Estimates, from a fitted model

For each compound: ML-estimated Vickers hardness [GPa]; ML-estimated enthalpy of formation [eV/atom]; ML-estimated θ_D [K]
Ru₂Cr₃, 5.9 0.03 457
rubidium metatitanate, 3.07 -2.65 282
Na₀.₀₆K₀.₉₄I, 0.098 -1.69 131
Ho₀.₀₆₅₆Yb₀.₇₅₄₄Mn₀.₁Al₁.₀₈, 3.60 -0.42 282
V₂SiO₇, 7.1 -2.52 482
Re₃B₄ (Immm), 22.0 -0.37 585
CsMg₃ (P6₃cm), 1.35 -0.01 188
SnMnTa₂Te₈, 1.79 -0.36 158
CuInH₅N₆ (P4₂/n), 2.08 0.14 322
Ag₀.₉₅Pd₀.₀₅, 1.57 -0.01 234
Ge₇Pt₃, 6.2 -0.34 276
NiEr₂C₄, 10.2 -0.42 448
Al₃TiB₃, 11.4 -0.47 795
Bi₁.₂₇Cd₀.₁Sb₀.₅₅Pt, 4.48 -0.34 192
Y₁₀NiAl₃, 3.00 -0.34 277
Hf₂Ge₀.₅₅As₀.₄₅C, 5.8 -1.04 389
Be₂Tb₂SiO₇, 11.9 -3.52 581
Cu₂CdGeS₂.₉₉Se₁.₀₁, 2.97 -0.49 274
InCr₂C, 4.70 -0.08 440
Ta₅Ga₂.₇Ni₀.₃, 9.3 -0.28 317
LaGa₀.₂₅Ni₁.₄₅P₂, 6.7 -1.08 376
TiSc₄Se₃, 4.60 -1.50 347
Hf₀.₂₁Zr₀.₇₉B₂, 20.1 -1.07 848
Sr3MgTa2O9, 11.5 -3.34 453